Estimates from a network trained on simulations for materials that may not exist (not calculations).

We ran ML-HSE06 with spin–orbit coupling on gallium arsenide/In₀.₅Al₀.₅As₀.₆₂₅Sb₀.₃₇₅, pseudomorphic on In₀.₁₂₅Al₀.₈₇₅Sb(001) (remark: this method failed a lab check) and found that its conduction band offset of the second layer with respect to the first layer is 0.68 eV.
We ran ML-DFT-r2SCAN on Ti3V3N [Fd-3m] and found that its unscreened plasma frequency is 1.60 eV.